formula & symmetry & theory & vibrational free energy (1000 K) [meV/atom] \\
\hline
Bi$_{2}$O$_{6}$PtZn & P2$_{1}$/c, No. 14 & ML-r²SCAN+U & -278 \\
BaCdLa$_{2}$O$_{5}$ & I4/mcm, No. 140 & ML-r2SCAN & -342 \\
Sc2Sn3Te6 & R3m & ML-r²SCAN+rVV10 & -523 \\
Co$_{2}$O$_{8}$RaV$_{2}$ & I4$_{1}$/acd, No. 142 & ML-r²SCAN+U & -231 \\
Ge$_{6}$Mn$_{6}$Zr & P6/mmm, No. 191 & ML-r2SCAN & -338 \\
Ca3SbBO3 & P63/mmc & ML-r²SCAN+rVV10 & -250 \\
CaF$_{6}$MgSr & P-31c, No. 163 & ML-r2SCAN & -294 \\
Y5Si3 & P63/mcm & ML-r2SCAN & -389 \\
CoScSi & Pnma, No. 62 & ML-r2SCAN & -281 \\
Cu$_{2}$Sr$_{2}$Te$_{3}$ & C2/m, No. 12 & ML-r2SCAN & -515 \\
La$_{2}$Se$_{4}$Sr & Fd-3m, No. 227 & ML-r²SCAN+rVV10 & -497 \\
Mg$_{2}$O$_{2}$PtS$_{2}$ & C2/m, No. 12 & ML-r2SCAN & -244 \\
Ag2MnSnS4 & Pmn21 & ML-r2SCAN & -427 \\
FeLiMoO$_{4}$ & Pnma, No. 62 & ML-r²SCAN+U & -204 \\
FeO(SO4) & P4/n & ML-r²SCAN+U+rVV10 & -168 \\
Ce$_3$AgSiS$_7$ & P6$_3$ & ML-r2SCAN & -362 \\
Mg2Zn(BO3)2 & C2/m & ML-r2SCAN & -128 \\
BiGdO$_{6}$Te & P-31c, No. 163 & ML-r²SCAN+U & -252 \\
Cu3NiO8 & P63mc & ML-r²SCAN+U & -175 \\
CaCo2O4 & Pnma & ML-r²SCAN+rVV10 & -142 \\
AgCuF6 & P-1 & ML-r2SCAN & -281 \\
Co3OsO8 & R-3m & ML-r²SCAN+U+rVV10 & -147 \\
AcBeCuLaO$_{5}$ & P1, No. 1 & ML-r2SCAN & -249 \\
Fe$_{2}$P$_{2}$Sr & I4/mmm, No. 139 & ML-r2SCAN & -337 \\